Approximate values from a learned model for materials that may not exist (not calculations)

We ran ML-r²SCAN on SrMn2P4 (I4/mmm) and found that its arithmetic mean of the phonon frequencies is 227 cm⁻¹. We ran ML-r²SCAN on ZnGa<sub>2</sub>CN<sub>4</sub> (R-3) and found that its E<sub>coh</sub> is 4.59 eV atom⁻¹. When Ti<sub>6</sub>NbIr<sub>5</sub> (Cmmm) is calculated with ML-r²SCAN, the E<sub>coh</sub> (SOC) is 6.40 eV atom⁻¹. When Si<sub>2</sub>BP (I-42d) is calculated with ML-DD-r²SCANH, the energy by which the lowest direct gap exceeds the band gap with the DD-r2SCANH functional is 0.016 eV.